Calculated results with some random noise added

We ran approximate HSE06 on a vacancy on the nitrogen sublattice paired with scandium substituting for aluminum (V_{N}–Sc_{Al}) in wurtzite AlN (P6_3mc) and found that its E_bind for Sc_{Al} (q = 0) + V_{N} (q = -2) → (Sc_{Al}-V_{N}) (q = -2) (isolated defects minus complex) is 1.74 eV. When an interstitial hydrogen atom paired with strontium substituting for hafnium (H_{i}–Sr_{Hf}) in o-HfO2 (Pca2_1) is calculated with approximate HSE06, the E_bind for Sr_{Hf} (q = -2) + H_{i} (q = +1) → (Sr_{Hf}-H_{i}) (q = -1) (isolated defects minus complex) is 0.04 eV. We ran approximate HSE06 on a carbon self-interstitial paired with boron substituting for silicon (C_{i}–B_{Si}) in 4H-SiC and found that its E(0/-1) - E_VBM is 2.71 eV. We ran approximate HSE06 on an interstitial fluorine atom paired with an interstitial carbon atom (F_{i}–C_{i}) in diamond cubic Si (Fd-3m) and found that its E_bind for C_{i} (q = -1) + F_{i} (q = +1) → (C_{i}-F_{i}) (q = 0) (isolated defects minus complex) is 2.26 eV. We ran approximate HSE06 on a vacancy on the oxygen sublattice paired with lanthanum substituting for aluminum (V_{O}–La_{Al}) in corundum (Al2O3) and found that its E_bind for Fermi level at the conduction band minimum (isolated defects minus complex) is 2.4 eV. When an interstitial hydrogen atom paired with a vacancy on the nitrogen sublattice (H_{i}–V_{N}) in hexagonal GaN is calculated with approximate HSE06 (remark: the atom fills the vacancy), the E(+2/0) - E_VBM is 2.32 eV.